Learned estimates of DFT results.

HfAuAgSbTe3Se (space group P-1), (21-4) surface plane by ML-r²SCAN => surface formation energy 0.24 J m-2
Zr6Ta5Re3N16 (space group Amm2), (102) surface by ML-GGA-PBEsol => surface formation energy 2.53 J m-2
C11H12Cl2 (space group P-1), (2-11) surface plane by ML-r2SCAN+rVV10 => surface formation energy 0.09 J m-2
Pt9BaSi2 (space group I4_1/amd), (312) surface plane by ML-r²SCAN => surface formation energy 1.45 J m-2
Bi5Cu9Sb2 (space group P4mm), (001) surface plane by ML-r2SCAN+rVV10 => surface formation energy 0.34 J m-2
In2AcSr (space group P-6m2), (11-20) surface plane by ML-r²SCAN => surface formation energy 0.70 J m-2
Zr3Pt2In3 (space group P63/mcm), (10-12) surface by ML-r²SCAN => surface formation energy 1.41 J m-2
KEr4Ge4 (space group Pnma), (110) surface by ML-r²SCAN => surface formation energy 0.83 J m-2